Surrogate-model predictions

1. beta-Ga2O3, complex of a C_Ga substitution and a Mn atom occupying a Ga site: ML-estimated HSE06 (remark: shallow levels aren't counted) transition level above valence band (+1/0) 2.34 eV
2. diamond cubic Si, one Li atom in an interstitial position with the B-on-Si substitution as its nearest neighbour: ML-HSE06 binding energy with pair and constituents neutral 1.48 eV
3. m-HfO2, Na atom at an interstitial site beside a Mn_Hf substitution: estimated HSE06 binding energy (positive if they attract) (Mn_Hf(-2) + Na_i(+1) → Mn_Hf–Na_i(-1)) 1.12 eV
4. ZnTe (space group F-43m), +2 state of W on the Zn site paired with a Zn vacancy, zinc-blende: estimated r2SCAN long-range migration barrier 1.84 eV
5. InGaZnO4 (space group P2/m), B occupying one In site paired with one N atom in place of a host O atom at nearest-neighbour distance, an ordered alloy: surrogate HSE06 energy gain upon B_In(0) + N_O(+3) → B_In–N_O(+3) 2.08 eV
6. Hf0.5Zr0.5O2 in hafnia's polar orthorhombic form, with Hf and Zr in alternate (001) planes, Zn in place of one Hf atom beside Sb replacing a Zr atom: estimated HSE06 (remark: shallow levels aren't counted) transition level above valence band (+2/+1) 0.44 eV
7. alpha-quartz SiO2 (space group P3221), Ba on Si's site next to Ga on Si's site: estimated HSE06 pair binding energy (Ba_Si(-2) + Ga_Si(-1) → Ba_Si–Ga_Si(-3)) -1.66 eV
8. C, Zn interstitial carrying total charge +2, diamond-cubic: ML-estimated r2SCAN migration barrier 1.31 eV
9. alpha-Al2O3 (space group R-3c), interstitial C as a nearest neighbour of Si occupying one Al site: surrogate HSE06 (remark: shallow levels aren't counted) transition level above valence band (-1/-2) 6.78 eV
10. wurtzite AlN (space group P63mc), C on Al's site next to O on N's site: surrogate HSE06 binding energy associated with C_Al(0) + O_N(+1) → C_Al–O_N(+1) 1.43 eV
11. baddeleyite (ZrO2), F atom at an interstitial site next to interstitial N: ML-estimated HSE06 (remark: shallow levels aren't counted) location of ε(-2/-3) above the valence band edge 3.86 eV
12. bixbyite In2O3, Si interstitial carrying total charge +2: ML-predicted r2SCAN energy barrier for diffusion (excluding formation) 1.56 eV
13. Si3N4 (space group P63/m), interstitial Zn in the +1 charge state, β-phase: ML-estimated r2SCAN long-range migration barrier 0.11 eV
14. rock-salt MgO, first-neighbour pair formed by a single Co interstitial and Hf occupying one Mg site: estimated HSE06 energy gain upon Hf_Mg(+2) + Co_i(+3) → Hf_Mg–Co_i(+5) -2.36 eV
15. rutile GeO2, Ni on the Ge sublattice next to N at a site normally held by O: ML-estimated HSE06 (remark: shallow levels aren't counted) transition level above valence band (+1/0) 1.32 eV
16. rutile SnO2 (space group P42/mnm), nearest-neighbor pair of substitutional C on the O sublattice and Al at a Sn site: ML-estimated HSE06 binding energy (positive if they attract) (Al_Sn(-1) + C_O(+6) → Al_Sn–C_O(+5)) 3.79 eV